Pa-3 PdAs2(111) on P63mc CdS(10-10)
functional: ML-r2SCAN+rVV10 with HSE06 band edges
remark: this method failed a lab check
electron Schottky barrier: 0.47 eV

WCrB2 (tungsten chromium boride) (P63/mmc, no. 194)
functional: ML-r2SCAN
G-modulus: 203 GPa